Surrogate-model predictions

β-Si3N4 (P63/m), C on N's site next to Y on Si's site; ML-hybrid DFT (HSE06); binding energy of the complex (n-type limit, EF = Ec, positive means attraction) -1.26 eV
wurtzite gallium(III) nitride (P63mc, no. 186), Vac(N)-Vac(N) associate; ML-hybrid DFT (HSE06); binding energy of the complex (EF = Ev + Eg/2, positive means attraction) -0.23 eV
α-aluminium oxide, As(Al)-Sn(Al) associate; ML-hybrid DFT (HSE06); binding energy of the complex ((As(Al)-Sn(Al))^{1-} from As(Al)^{0} + Sn(Al)^{1-}, positive means attraction) 1 eV
baddeleyite-type hafnium dioxide, Mg(Hf)-O(i) associate; estimated hybrid DFT (HSE06); binding energy of the complex ((Mg(Hf)-O(i))^{0} from Mg(Hf)^{0} + O(i)^{0}, positive means attraction) 1.41 eV
zinc-blende GaAs (F-43m), interstitial Cl next to interstitial H; surrogate hybrid DFT (HSE06); binding energy of the complex ((Cl(i)-H(i))^{2+} from Cl(i)^{1+} + H(i)^{1+}, positive means attraction) 0.07 eV
β-gallia, Li(Ga)-Mo(Ga) associate; ML-predicted hybrid DFT (HSE06); binding energy of the complex (neutral pair from neutral constituents, positive means attraction) 4.15 eV
diamond cubic Si (Fd-3m), interstitial Co next to interstitial F; surrogate hybrid DFT (HSE06); binding energy of the complex (neutral pair from neutral constituents, positive means attraction) 1.57 eV
diamond-cubic germanium (Fd-3m, no. 227), Cr(i)-Li(i) associate; ML-hybrid DFT (HSE06); binding energy of the complex (p-type limit, EF = Ev, positive means attraction) -0.09 eV
wurtzite AlN (P63mc), Te on N's site next to interstitial Li; surrogate hybrid DFT (HSE06); binding energy of the complex ((Te(N)-Li(i))^{0} from Te(N)^{1-} + Li(i)^{1+}, positive means attraction) 1.59 eV
cuprite (dicopper oxide), Ge(Cu)-Nb(Cu) associate; ML-estimated hybrid DFT (HSE06); binding energy of the complex ((Ge(Cu)-Nb(Cu))^{2+} from Ge(Cu)^{1+} + Nb(Cu)^{1+}, positive means attraction) -0.19 eV
4H-SiC (P63mc), Sn on Si's site next to interstitial Mn; ML-hybrid DFT (HSE06); binding energy of the complex ((Sn(Si)-Mn(i))^{1-} from Sn(Si)^{0} + Mn(i)^{1-}, positive means attraction) 0.09 eV
InGaZnO4 (P2/m), Si on In's site next to interstitial F, an ordered alloy; ML-hybrid DFT (HSE06); binding energy of the complex ((Si(In)-F(i))^{2+} from Si(In)^{1+} + F(i)^{1+}, positive means attraction) 0.18 eV